# Neural-network predictions

We ran ML-r2SCAN+rVV10 shifted to the HSE06 gap on C7H5AgN2 (P2_1/c, monoclinic) and found that its limiting efficiency of a 0.5-micrometre-thick solar cell based on the direct absorption spectrum is 0.3 %.